| Compound | Space group | Case | Theory | Remark | Ionization energy [eV] |
|---|---|---|---|---|---|
| Na2BeSnO4 (110) | C222_1, orthorhombic | - | ML-r²SCAN | - | 5.3 |
| Cs21Li7Cu14SnTe14S10 (010) | Cm, monoclinic | - | ML-r²SCAN | - | 3.1 |
| Dy2FeGaS6 (10-2) | P2_1/c, monoclinic | - | ML-r2SCAN+U | 4f levels left out | 6.1 |
| CsRb3Sn4S6 (101) | P2_1, monoclinic | - | ML-r²SCAN | - | 3.9 |
| NaMnBiO4 (112) | Pnma, orthorhombic | - | ML-r²SCAN | - | 5.2 |
| MgGa2O4 (110) | P4_122, tetragonal | - | ML-r²SCAN | - | 6.4 |
| TeMoO6 | P-1 | (001) surface | ML-r2SCAN+U+rVV10 | - | 8.3 |
| KSnS3 (110) | P-1, triclinic | - | ML-r2SCAN+rVV10 | - | 5.1 |